Estimates, from a fitted model

# ML-estimated κ_L [W/(m K)]
FeSb2Se = 2.90
Sc4.5Ni1.5Te5S = 2.56
Sr0.735Ca0.245Fe4Bi12.08 = 0.81
MgCo2P2 = 8.2
CoAs6Pd = 5.9
Ca0.94Fe4S0.05Sb12.03 = 1.57
Ca0.98Fe4Ni0.4832Co11.5968 = 11.6
Cu4SiP10 (No. 160) = 6.1
CsRb5S3 (No. 51) = 0.99
BaAg4As2 = 0.82
Ba0.736Sr0.184Fe4Sb12.04 = 1.78
Ba2ZnP2 = 1.48
Yb0.893Tb0.047Fe4Sb12.07 = 1.19
NiAs2Te = 4.49
YbCuP2 = 5.1
LuSGe = 7.3
Sn0.707Ge0.303Te = 1.26
Ge2TeS = 1.20
Sn4Sb7Ag2B = 0.73
Cu0.26Ir0.74InTe2 = 2.06
BaEuGeSe4 = 0.75
Nb0.8Ni0.4BiPd0.6 = 2.16
Eu0.96Fe4Bi1.194Sb10.746 = 1.38
TaP0.5893Si0.2407 = 10.9
SnBiO = 2.58
Ba0.91Sr0.09Ge3Pt = 2.46
SrSiSn = 2.86
ErMnSb = 3.64
AgAsO = 1.07
Ca5Sb6Ga2 (No. 55) = 1.30
Na0.98K0.02CaP = 2.29
Y0.4Sc0.6N = 12.6